ML estimates for real and hypothetical materials:

La₀.₅Y₀.₅Ga₀.₂₅Sc₀.₇₅O₃/AgNb₀.₂₅Ta₀.₇₅O₃ heterojunction on BaTiO₃(001) | an ML model of a dielectric-dependent hybrid with spin–orbit coupling (remark: this method failed a lab check) | electron barrier from the first layer into the second: -2.8 eV
AgTa0.5Nb0.5O3/LaAlO3 on Sr0.5Ca0.5HfO3(001) | an ML model of a dielectric-dependent hybrid with spin–orbit coupling (remark: this method failed a lab check) | electron barrier from the first layer into the second: 1.9 eV
La0.5Y0.5Al0.5In0.5O3/CaHfO3 on YAlO3(001) | an ML model of a dielectric-dependent hybrid with spin–orbit coupling (remark: this method failed a lab check) | electron barrier from the first layer into the second: 0.0 eV
SrSn₀.₅Hf₀.₅O₃/lead hafnate heterojunction on Ba₀.₅Ca₀.₅TiO₃(001) | an ML model of a dielectric-dependent hybrid with spin–orbit coupling (remark: this method failed a lab check) | electron barrier from the first layer into the second: -2.4 eV
β-In₀.₅Al₀.₅GaO₃/β-AlGaO₃ heterojunction on β-Al₁.₂₅In₀.₅Ga₀.₂₅O₃(2̄01) | an ML model of a dielectric-dependent hybrid with spin–orbit coupling (remark: this method failed a lab check) | electron barrier from the first layer into the second: 0.6 eV
strontium hafnate/strontium stannate heterojunction on PbHfO₃(001) | an ML model of a dielectric-dependent hybrid with spin–orbit coupling (remark: this method failed a lab check) | electron barrier from the first layer into the second: -2.5 eV
β-Al₀.₇₅In₀.₅Ga₀.₇₅O₃/β-Ga₂O₃ heterojunction on β-AlInO₃(010) | an ML model of a dielectric-dependent hybrid with spin–orbit coupling (remark: this method failed a lab check) | electron barrier from the first layer into the second: -0.1 eV
calcium titanate/Y₀.₅Bi₀.₅Al₀.₂₅Sc₀.₇₅O₃ heterojunction on KSbO₃(001) | an ML model of a dielectric-dependent hybrid with spin–orbit coupling (remark: this method failed a lab check) | electron barrier from the first layer into the second: 1.2 eV
Ca₀.₅Pb₀.₅Zr₀.₅Hf₀.₅O₃/Na₀.₅K₀.₅TaO₃ heterojunction on SrHfO₃(001) | an ML model of a dielectric-dependent hybrid with spin–orbit coupling (remark: this method failed a lab check) | electron barrier from the first layer into the second: -1.7 eV
Sr0.5Pb0.5Sn0.75Ti0.25O3/KTaO3 on Ba0.5Sr0.5TiO3(001) | an ML model of a dielectric-dependent hybrid with spin–orbit coupling (remark: this method failed a lab check) | electron barrier from the first layer into the second: -1.0 eV
Pb₀.₅Sr₀.₅TiO₃/barium germanate heterojunction on K₀.₅Na₀.₅TaO₃(001) | an ML model of a dielectric-dependent hybrid with spin–orbit coupling (remark: this method failed a lab check) | electron barrier from the first layer into the second: -1.8 eV
β-Ga₁.₇₅In₀.₂₅O₃/β-In₀.₅Al₀.₅GaO₃ heterojunction on β-AlGaO₃(010) | an ML model of a dielectric-dependent hybrid with spin–orbit coupling (remark: this method failed a lab check) | electron barrier from the first layer into the second: 0.1 eV
yttrium indium oxide/LaY₀.₅Al₀.₅O₃ heterojunction on LaGa₀.₇₅Sc₀.₂₅O₃(001) | an ML model of a dielectric-dependent hybrid with spin–orbit coupling (remark: this method failed a lab check) | electron barrier from the first layer into the second: 1.7 eV
β-Al1.25In0.5Ga0.25O3/β-Al1.5In0.5O3 on β-Al0.5Ga1.5O3(−201) | an ML model of a dielectric-dependent hybrid with spin–orbit coupling (remark: this method failed a lab check) | electron barrier from the first layer into the second: 0.4 eV
potassium niobate/sodium tantalate heterojunction on YLuO₃(001) | an ML model of a dielectric-dependent hybrid with spin–orbit coupling (remark: this method failed a lab check) | electron barrier from the first layer into the second: 0.9 eV
YInO3/CaZr0.5Ti0.5O3 on KTaO3(001) | an ML model of a dielectric-dependent hybrid with spin–orbit coupling (remark: this method failed a lab check) | electron barrier from the first layer into the second: -0.5 eV
β-Ga₁.₂₅Al₀.₇₅O₃/β-In₀.₅Al₁.₅O₃ heterojunction on β-Al₀.₅Ga₁.₅O₃(010) | an ML model of a dielectric-dependent hybrid with spin–orbit coupling (remark: this method failed a lab check) | electron barrier from the first layer into the second: 0.0 eV
Pb₀.₅Ba₀.₅HfO₃/SrHf₀.₇₅Zr₀.₂₅O₃ heterojunction on PbHfO₃(001) | an ML model of a dielectric-dependent hybrid with spin–orbit coupling (remark: this method failed a lab check) | electron barrier from the first layer into the second: 1.1 eV
BaGe₀.₅Ti₀.₅O₃/yttrium indium oxide heterojunction on SrTiO₃(001) | an ML model of a dielectric-dependent hybrid with spin–orbit coupling (remark: this method failed a lab check) | electron barrier from the first layer into the second: 0.6 eV
β-Al1.5In0.25Ga0.25O3/β-AlGaO3 on β-Al1.25Ga0.75O3(001) | an ML model of a dielectric-dependent hybrid with spin–orbit coupling (remark: this method failed a lab check) | electron barrier from the first layer into the second: 0.1 eV
potassium niobate/lead titanate heterojunction on Sr₀.₅Ca₀.₅Hf₀.₂₅Sn₀.₇₅O₃(001) | an ML model of a dielectric-dependent hybrid with spin–orbit coupling (remark: this method failed a lab check) | electron barrier from the first layer into the second: 0.5 eV
β-Al0.75In0.25GaO3/β-Al0.75Ga1.25O3 on β-In0.25Ga1.75O3(010) | an ML model of a dielectric-dependent hybrid with spin–orbit coupling (remark: this method failed a lab check) | electron barrier from the first layer into the second: 0.2 eV
Y₀.₅La₀.₅ScO₃/Na₀.₅Ag₀.₅Nb₀.₂₅Sb₀.₇₅O₃ heterojunction on AgTaO₃(001) | an ML model of a dielectric-dependent hybrid with spin–orbit coupling (remark: this method failed a lab check) | electron barrier from the first layer into the second: -3.3 eV
β-Ga₀.₇₅Al₁.₂₅O₃/β-Ga₁.₇₅In₀.₂₅O₃ heterojunction on β-Al₀.₅In₀.₂₅Ga₁.₂₅O₃(010) | an ML model of a dielectric-dependent hybrid with spin–orbit coupling (remark: this method failed a lab check) | electron barrier from the first layer into the second: -1.5 eV
β-Al0.5In0.5GaO3/β-AlGaO3 on β-Al0.75Ga1.25O3(010) | an ML model of a dielectric-dependent hybrid with spin–orbit coupling (remark: this method failed a lab check) | electron barrier from the first layer into the second: 1.3 eV
strontium germanate/Y₀.₅La₀.₅LuO₃ heterojunction on BaSn₀.₅Ti₀.₅O₃(001) | an ML model of a dielectric-dependent hybrid with spin–orbit coupling (remark: this method failed a lab check) | electron barrier from the first layer into the second: 3.9 eV
LuSc0.75In0.25O3/SrSnO3 on Ba0.5Sr0.5Zr0.75Hf0.25O3(001) | an ML model of a dielectric-dependent hybrid with spin–orbit coupling (remark: this method failed a lab check) | electron barrier from the first layer into the second: -2.7 eV
strontium zirconate/silver tantalate heterojunction on PrScO₃(001) | an ML model of a dielectric-dependent hybrid with spin–orbit coupling (remark: this method failed a lab check) | electron barrier from the first layer into the second: -1.6 eV
β-Al₁.₂₅In₀.₅Ga₀.₂₅O₃/β-Al₁.₅In₀.₂₅Ga₀.₂₅O₃ heterojunction on β-Al₀.₅Ga₁.₅O₃(2̄01) | an ML model of a dielectric-dependent hybrid with spin–orbit coupling (remark: this method failed a lab check) | electron barrier from the first layer into the second: 0.4 eV
K0.5Ag0.5NbO3/PbZr0.25Ti0.75O3 on PbSn0.5Ti0.5O3(001) | an ML model of a dielectric-dependent hybrid with spin–orbit coupling (remark: this method failed a lab check) | electron barrier from the first layer into the second: 0.4 eV
β-Al1.5In0.25Ga0.25O3/β-Al0.75Ga1.25O3 on β-Ga2O3(−201) | an ML model of a dielectric-dependent hybrid with spin–orbit coupling (remark: this method failed a lab check) | electron barrier from the first layer into the second: -0.4 eV
lanthanum gallate/Pb₀.₅Sr₀.₅SnO₃ heterojunction on Sr₀.₅Ca₀.₅SnO₃(001) | an ML model of a dielectric-dependent hybrid with spin–orbit coupling (remark: this method failed a lab check) | electron barrier from the first layer into the second: -1.7 eV